Machine-learning estimates, not calculations

orthorhombic RuB$_{2}$ (110)/cubic SnTe (110) junction | estimated r2SCAN+rVV10 (remark: this method failed a lab check: work of separation) | work of separation (WoS): 1.22 J m-2
cubic Cr (100)/cubic V$_{3}$Sn (110) junction | estimated r2SCAN+rVV10 | work of separation (WoS): 4.3 J m-2
hexagonal Re (0001)/W (111) (Pm$\bar{3}$n) junction | estimated r2SCAN+rVV10 | work of separation (WoS): 5.73 J m-2
Sb (0001)/B-ended ReB$_{2}$ (0001) | estimated r2SCAN+rVV10 (remark: this method has passed no lab check, and failed one on pairs that react) | interfacial cleavage energy: 0.47 J m-2
cubic AuZn (110)/orthorhombic Si$_{2}$N$_{2}$O (010) junction | estimated r2SCAN+rVV10 (remark: this method failed a lab check: work of separation) | work of separation (WoS): 1.51 J m-2
C2/c LaNbO4(010) on Fm-3m Ar(111) | estimated r2SCAN+rVV10 | work of separation (WoS): 0.15 J m-2
Pnma Cr3C2(001) on Fm-3m TbN(100) | estimated r2SCAN+rVV10 (remark: this method failed a lab check: work of separation) | work of separation (WoS): 2.86 J m-2
I4/mmm Th2N2Te(101) on P-62m CaAgAs(10-10) | estimated r2SCAN+rVV10 | work of separation (WoS): 1.38 J m-2
P4mm BaTiO3(110) on Cc Cu2GeSe3(010) | estimated r2SCAN+rVV10 | work of separation (WoS): 1.12 J m-2
hexagonal CrSi$_{2}$ (10$\bar{1}$0)/cubic KCl (100) junction | estimated r2SCAN+rVV10 | work of separation (WoS): 0.75 J m-2
trigonal Ni$_{2}$In$_{3}$ (10$\bar{1}$0)/orthorhombic Ta$_{5}$B$_{6}$ (010) junction | estimated r2SCAN+rVV10 | work of separation (WoS): 4.02 J m-2
cubic YB$_{12}$ (111)/trigonal IrGe$_{4}$ (0001) junction | estimated r2SCAN+rVV10 | work of separation (WoS): 2.96 J m-2
cubic NbN (100)/SiO$_{2}$ (001) (P4$_{1}$2$_{1}$2) junction | estimated r2SCAN+rVV10 (remark: this method failed a lab check: work of separation) | work of separation (WoS): 1.83 J m-2
tetragonal TaRu (111)/cubic BaSnO$_{3}$ (100) junction | estimated r2SCAN+rVV10 (remark: this method failed a lab check: work of separation) | work of separation (WoS): 3.25 J m-2
hexagonal Tl (0001)/hexagonal LaGa$_{2}$ (10$\bar{1}$2) junction | estimated r2SCAN+rVV10 | work of separation (WoS): 1.43 J m-2
hexagonal TlInS$_{2}$ (0001)/orthorhombic Pb$_{3}$O$_{4}$ (110) junction | estimated r2SCAN+rVV10 | work of separation (WoS): 0.29 J m-2
hexagonal NbN (10$\bar{1}$0)/trigonal Ti$_{2}$O (10$\bar{1}$0) junction | estimated r2SCAN+rVV10 | work of separation (WoS): 4.55 J m-2
tetragonal Cr$_{5}$B$_{3}$ (101)/tetragonal Ta$_{2}$Ni (101) junction | estimated r2SCAN+rVV10 | work of separation (WoS): 5.77 J m-2
cubic TbHg (110)/cubic Mo (110) junction | estimated r2SCAN+rVV10 | work of separation (WoS): 3.21 J m-2
orthorhombic Pt$_{2}$Ge$_{3}$ (100)/cubic PrMg$_{2}$ (110) junction | estimated r2SCAN+rVV10 | work of separation (WoS): 3 J m-2
tetragonal HfSiS (001)/cubic K$_{3}$AuO (110) junction | estimated r2SCAN+rVV10 (remark: this method failed a lab check: work of separation) | work of separation (WoS): 0.32 J m-2
cubic Bi$_{2}$Ir$_{2}$O$_{7}$ (111)/orthorhombic Cd$_{2}$GeAs$_{4}$ (100) junction | estimated r2SCAN+rVV10 (remark: this method failed a lab check: work of separation) | work of separation (WoS): 1.54 J m-2
Cmcm TiSi2(021) on P63/mcm Hf5Si3(10-10) | estimated r2SCAN+rVV10 | work of separation (WoS): 3.64 J m-2
P4/mmm TlAlF4(001) on I41/a CaMoO4(001) | estimated r2SCAN+rVV10 | work of separation (WoS): 0.32 J m-2